Machine-learning estimates, not calculations

* Bi2Te2S(0001)/thallium iodide (001) stack: estimated r²SCAN+rVV10 work of separation 0.26 J/m²
* hafnium digermanide (010)/rubidium trisulfide (010) stack: estimated r²SCAN+rVV10 (remark: this method failed a lab check: work of separation) work of separation 1.87 J/m²
* Pm-3m Pd3Sn(100) on P6/mmm TiB2(10-11): estimated r²SCAN+rVV10 work of separation 3.6 J/m²
* lanthanum fluorosulfide (001)/zinc telluride (100) stack: estimated r²SCAN+rVV10 work of separation 0.33 J/m²
* HoHg(110)/titanium monoboride (001) stack: estimated r²SCAN+rVV10 work of separation 2.98 J/m²
* InGaSb2(100) [zincblende (110)]/HgCdTe2(001) [zincblende (100)] stack: estimated r²SCAN+rVV10 work of separation 0.36 J/m²
* AlInAs2(100) [zincblende (110)]/calcium sulfide (100) stack: estimated r²SCAN+rVV10 work of separation 0.64 J/m²
* tantalum diarsenide (20-1)/Ti5Si4(101) stack: estimated r²SCAN+rVV10 work of separation 2.71 J/m²
* pentatitanium trisilicide (10-10)/antimony trisulfide (101) stack: estimated r²SCAN+rVV10 (remark: this method failed a lab check: work of separation) work of separation 3.11 J/m²
* ScPt3(110)/BST50(100) [perovskite (110)] stack: estimated r²SCAN+rVV10 (remark: this method failed a lab check: work of separation) work of separation 1.73 J/m²
* Cd(0001) on Pd2Si(0001) (Fe2P structure): estimated r²SCAN+rVV10 (remark: this method has passed no lab check, and failed one on pairs that react) work of separation 2.07 J/m²
* IrGe4(0001)/TmMg(110) stack: estimated r²SCAN+rVV10 work of separation 2.98 J/m²
* cadmium(10-10)/SrCaSn(100) stack: estimated r²SCAN+rVV10 (remark: this method failed a lab check: work of separation) work of separation 1.24 J/m²
* NbRh3(111)/NbPd3(112) stack: estimated r²SCAN+rVV10 work of separation 4.97 J/m²
* platinum(110)/TbNiSb(110) stack: estimated r²SCAN+rVV10 (remark: this method failed a lab check: work of separation) work of separation 3.74 J/m²
* Ir(111) on TiO2(100) (rutile structure): estimated r²SCAN+rVV10 (remark: this method failed a lab check: a work of adhesion's change between two substrates) work of separation 0.98 J/m²
* cadmium telluride (110)/ε-GaSe(0001) stack: estimated r²SCAN+rVV10 work of separation 0.18 J/m²
* Cr5B3(001)/yttrium phosphide (100) stack: estimated r²SCAN+rVV10 work of separation 3.49 J/m²
* PrPt2(111)/SrMg2Bi2(0001) stack: estimated r²SCAN+rVV10 (remark: this method failed a lab check: work of separation) work of separation 1.94 J/m²
* potassium(110)/lithium peroxide (0001) stack: estimated r²SCAN+rVV10 (remark: this method failed a lab check: work of separation) work of separation 0.72 J/m²
* Fm-3m Mg2Si(110) on P-4m2 InGaSb2(100) [zincblende (110)]: estimated r²SCAN+rVV10 work of separation 1.43 J/m²
* R-3m PdCoO2(01-12) on Pm-3m RuAl(100): estimated r²SCAN+rVV10 work of separation 3.07 J/m²
* tantalum carbide (100)/t-ZrO2(001) stack: estimated r²SCAN+rVV10 (remark: this method failed a lab check: work of separation) work of separation 1.91 J/m²
* Fm-3m CdF2(111) on R-3 CrBr3(0001): estimated r²SCAN+rVV10 work of separation 0.31 J/m²
* diiron boride (101)/cubic cesium lead bromide (110) stack: estimated r²SCAN+rVV10 (remark: this method failed a lab check: work of separation) work of separation 0.65 J/m²
* Fm-3m KBr(100) on R-3c GaF3(10-14): estimated r²SCAN+rVV10 work of separation 0.37 J/m²
* tantalum hemicarbide (01-11)/SrPd2(110) stack: estimated r²SCAN+rVV10 work of separation 2.88 J/m²
* P6222 TaGe2(0001) on Pnma BaCu2Se2(001): estimated r²SCAN+rVV10 (remark: this method failed a lab check: work of separation) work of separation 1.87 J/m²
* hafnium(0001) on top of magnesium tungstate (−111): estimated r²SCAN+rVV10 (remark: this method failed a lab check: a work of adhesion's change between two substrates) work of separation 2.94 J/m²
* Ni(111) on PdSi(111) (MnP structure): estimated r²SCAN+rVV10 (remark: this method has passed no lab check, and failed one on pairs that react) work of separation 3.61 J/m²
* dititanium carbide (100)/copper dialuminide (211) stack: estimated r²SCAN+rVV10 work of separation 2.95 J/m²
* discandium carbide (01-11)/Ru5Si3(010) stack: estimated r²SCAN+rVV10 work of separation 3.59 J/m²